Predictions of a model fitted to DFT (not calculations).

When hexagonal Nb5Sn in P-62m, hexagonal is calculated with ML-r²SCAN, the imaginary part of the interband dielectric function at 1 eV is 53.8.
We ran ML-r²SCAN on orthorhombic LaYMo2 in Amm2, orthorhombic and found that its imaginary part of the interband dielectric function at 1 eV is 41.2.
When UPdIn in Pnma is calculated with ML-r²SCAN, the imaginary part of the interband dielectric function at 1 eV is 42.5.
We ran ML-r²SCAN on Hf2Pt in I4/mmm and found that its imaginary part of the interband dielectric function at 1 eV is 23.6.
We ran ML-r²SCAN on orthorhombic La3Pd3In in Cmcm, orthorhombic and found that its imaginary part of the interband dielectric function at 1 eV is 37.5.
We ran ML-r²SCAN on monoclinic ScNb2C2 in C2/c, monoclinic and found that its imaginary part of the interband dielectric function at 1 eV is 28.6.
We ran ML-r²SCAN on monoclinic Sc3Ta2VC6 in C2/m, monoclinic and found that its imaginary part of the interband dielectric function at 1 eV is 27.1.
We ran ML-r²SCAN on triclinic CaRuAuB2 in P-1, triclinic and found that its imaginary part of the interband dielectric function at 1 eV is 15.1.
We ran ML-r²SCAN on hexagonal SrPt6SiAs3 in P-6m2, hexagonal and found that its imaginary part of the interband dielectric function at 1 eV is 33.4.
We ran ML-r²SCAN on orthorhombic TiCo2Y in Pmmn, orthorhombic and found that its imaginary part of the interband dielectric function at 1 eV is 32.5.
We ran ML-r²SCAN on Hf3NbAl8 in R3m and found that its imaginary part of the interband dielectric function at 1 eV is 33.9.
We ran ML-r²SCAN on rhombohedral CaAg3Al2 in R3m, rhombohedral and found that its imaginary part of the interband dielectric function at 1 eV is 37.1.
We ran ML-r²SCAN on rhombohedral Ca9Er2ZnCo3Rh3 in R-3m, rhombohedral and found that its imaginary part of the interband dielectric function at 1 eV is 30.1.
We ran ML-r²SCAN on trigonal Mn2Ga3Fe7Sn9 in P-3, trigonal and found that its imaginary part of the interband dielectric function at 1 eV is 40.7.
We ran ML-r²SCAN on CrRh2 in C2/m and found that its imaginary part of the interband dielectric function at 1 eV is 70.
When SrCaNb2O6 in Pmn21 is calculated with ML-r²SCAN, the imaginary part of the interband dielectric function at 1 eV is 0.371.
We ran ML-r²SCAN on YNb2B2 in C2/c and found that its imaginary part of the interband dielectric function at 1 eV is 31.5.
We ran ML-r²SCAN on BaIn2Sn3 in C2/m and found that its imaginary part of the interband dielectric function at 1 eV is 55.3.
When monoclinic Ba2Pt3Bi2 in C2/m, monoclinic is calculated with ML-r²SCAN+rVV10, the imaginary part of the interband dielectric function at 1 eV is 22.2.
When SiPd28Ru36 in I4/mmm is calculated with ML-r²SCAN, the imaginary part of the interband dielectric function at 1 eV is 90.
We ran ML-r²SCAN on rhombohedral LaPrAl4Co2Ir2 in R-3m, rhombohedral and found that its imaginary part of the interband dielectric function at 1 eV is 32.3.
We ran ML-r²SCAN on hexagonal Zr12Nb4Sn4As3 in P-62m, hexagonal and found that its imaginary part of the interband dielectric function at 1 eV is 36.2.
When tetragonal CrMnAu2 in I-4m2, tetragonal is calculated with ML-r²SCAN, the imaginary part of the interband dielectric function at 1 eV is 19.4.
We ran ML-r²SCAN on TaCo4In in Imm2 and found that its imaginary part of the interband dielectric function at 1 eV is 45.0.